Calculated results with some random noise added

approximate HSE06 gives the nearest-neighbour configuration of N at a site normally held by O and Si substituting for Zr in monoclinic ZrO2 (remark: the host may rearrange around N_O–Si_Zr(+7); N_O–Si_Zr(+7) may not be converged) a binding energy (positive if they attract) (N_O(+5) + Si_Zr(+1) + h⁺ → N_O–Si_Zr(+7)) of 1.7 eV.

approximate HSE06 gives a complex of the Si_Ga substitutional defect and Si occupying one Ga site at nearest-neighbour separation in CuAu-I ordered InGaAs2 (space group P-4m2) (an ordered alloy) (remark: Si_Ga–Si_Ga(+2) can rearrange into a lower defect) a binding energy of the complex formed via Si_Ga(+1) + Si_Ga(+1) → Si_Ga–Si_Ga(+2) of -0.02 eV.

approximate HSE06 predicts that a vacant Al site and Si at a site normally held by Al side by side in w-AlN (remark: v_Al can rearrange into a lower defect) has a reaction energy gain for Si_Al(+1) + v_Al(0) → Si_Al–v_Al(+1) of 0.33 eV.

approximate HSE06 predicts that Ca at a site normally held by Y and H at an interstitial site on neighbouring sites in C-type Y2O3 has a binding energy of the pair in charge state -2 of -0.44 eV.

approximate HSE06 predicts that a complex of a N_O substitution and sulfur at an oxygen site in wurtzite ZnO (remark: N_O–S_O can rearrange into a lower defect) has a fixed-charge binding energy for N_O(-1) + S_O(0) → N_O–S_O(-1) of -0.04 eV.

approximate HSE06 gives a complex of Al at a Zn site and In on the Zn site in zinc-blende ZnSe (space group F-43m) a binding energy (Fermi level at the conduction band's bottom) of 0.18 eV.

approximate HSE06 gives Ba on Hf's site next to Nb on Hf's site in baddeleyite-type HfO2 a fixed-charge binding energy (q = -2) of 0.1 eV.

approximate HSE06 predicts that the V_O-V_O complex in θ-Al2O3 has a binding energy of the complex formed via v_O(-1) + v_O(0) → v_O–v_O(-1) of -0.06 eV.

approximate HSE06 gives Sr on the Hf sublattice immediately neighbouring Sr substituting for Hf in HfZrO4 (space group Pc) (an ordered alloy) an energy released by the reaction Sr_Hf(-2) + Sr_Hf(0) → Sr_Hf–Sr_Hf(-2) of 0.55 eV.

approximate HSE06 predicts that the Hf_In-V_Ga complex in InGaZnO4 (space group P2/m) (an ordered alloy) (remark: the host may rearrange around Hf_In–v_Ga(+1); Hf_In–v_Ga can rearrange into a lower defect; the host may rearrange around v_Ga(0); v_Ga can rearrange into a lower defect) has a binding energy for Hf_In(+1) + v_Ga(0) → Hf_In–v_Ga(+1) of 0.43 eV.

approximate HSE06 predicts that the nearest-neighbour pair of F occupying one O site and the V_Si defect in zircon-type HfSiO4 (remark: the host may rearrange around F_O–v_Si(0); F_O–v_Si can rearrange into a lower defect; v_Si can rearrange into a lower defect) has an energy gain upon F_O(+1) + v_Si(-1) → F_O–v_Si(0) of 2.32 eV.

approximate HSE06 predicts that the first-neighbour pair formed by Cl occupying one O site and interstitial H in cuprite (Cu2O) has a binding energy with the Fermi level at mid-gap of 1.47 eV.

approximate HSE06 gives a complex of a vacant O site and a H_i interstitial in orthorhombic Si2N2O (remark: the atom fills the vacancy) a binding energy associated with v_O(0) + H_i(+1) → v_O–H_i(+1) of 0.81 eV.

approximate HSE06 gives Al in place of one Si atom next to interstitial C in silicon (remark: Al_Si–C_i can rearrange into a lower defect) a neutral-state association energy of 1.44 eV.

approximate HSE06 gives a Si atom occupying a C site beside P replacing a C atom in diamond a complex binding energy with E_F at mid-gap of -2.04 eV.

approximate HSE06 predicts that one Zn atom in place of a host In atom with an extra H atom between lattice sites as its nearest neighbour in bixbyite In2O3 has a binding energy (positive if they attract) (Zn_In(0) + H_i(+1) → Zn_In–H_i(+1)) of 0.61 eV.

approximate HSE06 gives a single Si atom replacing In as a nearest neighbour of a single Mg atom replacing In in zinc-blende InP a neutral complex dissociation energy of 2.02 eV.

approximate HSE06 predicts that the Re_W-V_Se complex in 2H-WSe2 (remark: the donor level of Re_W is probably too deep) has a complex binding energy for total charge +1 of 0.19 eV.

approximate HSE06 predicts that the 1NN complex of F at a site normally held by O with a vacancy on the O sublattice in α-quartz GeO2 (remark: F_O–v_O(+3) may not be converged) has a binding energy (positive if they attract) (F_O(+1) + v_O(+2) → F_O–v_O(+3)) of -0.65 eV.

approximate HSE06 predicts that Ga on Si's site next to Ga on Si's site in SiGe, ordered as zinc blende (the real alloy is random) has a binding energy (positive if they attract) (Ga_Si(-1) + Ga_Si(-1) → Ga_Si–Ga_Si(-2)) of -0.27 eV.

approximate HSE06 predicts that one N atom in place of a host C atom paired with interstitial N at nearest-neighbour distance in 4H-SiC (space group P63mc) (remark: N_i can rearrange into a lower defect) has an energy lowering upon pairing, N_C(+1) + N_i(+1) → N_C–N_i(+2) of -0.21 eV.

approximate HSE06 predicts that an extra H atom between lattice sites as a nearest neighbour of a single Mg atom replacing Ti in rutile TiO2 (space group P42/mnm) (remark: sensitive to the host's soft mode) has a fixed-charge binding energy (q = -1) of 0.15 eV.

approximate HSE06 gives a single P vacancy and Zn substituting for Ga on neighbouring sites in zinc-blende GaP (remark: v_P can rearrange into a lower defect) a binding energy (positive if they attract) (Zn_Ga(-1) + v_P(+3) → Zn_Ga–v_P(+2)) of 1.5 eV.

approximate HSE06 predicts that Zn on Ga's site next to Zn on Ga's site in zinc-blende GaSb (space group F-43m) has a binding energy (positive if they attract) (Fermi level at mid-gap) of -0.1 eV.